Surrogate-model predictions

According to surrogate HSE06, the nearest-neighbour pair of the Na_Si substitutional defect and the H interstitial in sinoite (Si2N2O) (remark: shallow levels aren't counted) has a ε(-1/-2) above the valence band maximum of 2.36 eV. At the estimated r2SCAN level, Cu on Al moving with a neighbouring V_Al [-4] in Al2O3 (θ-phase) shows an activation energy for migration of 2.26 eV. At the estimated HSE06 level, As migration by the interstitial mechanism in CaF2 (Fm-3m) (fluorite-type, charge +1) shows a migration enthalpy of 1.24 eV. At the ML-estimated HSE06 level, the 1NN complex of the Be_Hf substitutional defect with N occupying one O site in polar orthorhombic HfO2 (remark: shallow levels aren't counted) shows a ε(0/-1) referenced to the valence band edge of 2.68 eV. According to ML-estimated HSE06, the Ge vacancy beside Mg in place of one Ge atom in germanium has a pair binding energy for a Fermi level at mid-gap of 1.17 eV. According to surrogate HSE06, a complex of an Y atom occupying a Hf site and a Zr_i interstitial in Hf0.5Zr0.5O2 in hafnia's polar orthorhombic form, with Hf and Zr in alternate (001) planes (remark: shallow levels aren't counted) has a transition level below conduction band (-1/-2) of 0.43 eV. According to surrogate HSE06, the Be_In-Mo_In complex in bixbyite In2O3 has an energy released by the reaction Be_In(-1) + Mo_In(+2) → Be_In–Mo_In(+1) of 1.04 eV. At the ML-predicted HSE06 level, the first-neighbour pair formed by a single Si atom replacing C and B occupying one C site in cubic diamond (C) (remark: shallow levels aren't counted) shows a position of the +1/0 level above the VBM of 0.29 eV. At the ML-HSE06 level, the N_Si-Si_i pair in silicon shows a binding energy of the complex formed via N_Si(0) + Si_i(+1) → N_Si–Si_i(+1) of 3.59 eV. According to ML-HSE06, a F atom at an interstitial site beside Li substituting for Be in wurtzite BeO has a binding energy of the -2 complex of -0.19 eV. At the ML-HSE06 level, Cl on O's site next to N on O's site in anatase TiO2 (remark: shallow levels aren't counted) shows a E(+6/0) − E_VBM of 2.06 eV. At the surrogate HSE06 level, C on O's site next to interstitial Li in α-quartz SiO2 (remark: shallow levels aren't counted) shows a depth of the 0/-1 level below the CBM of 3.43 eV.